* SrBiS3 [C2/m, no. 12]: ML-r²SCAN+rVV10 shifted to the HSE06 gap direct absorption edge (α = 1 μm⁻¹) 1.9 eV
* Sr2LiTaO6 [I4/mmm, no. 139]: ML-r²SCAN+U shifted to the HSE06 gap direct absorption edge (α = 1 μm⁻¹) 3.7 eV
* BiCr8Mo7F48 [R-3, no. 148]: ML-r²SCAN+U shifted to the HSE06 gap direct absorption edge (α = 1 μm⁻¹) 3.1 eV
* MgZnMoO4 [P-1]: ML-r²SCAN+rVV10 shifted to the HSE06 gap direct absorption edge (α = 1 μm⁻¹) 1.9 eV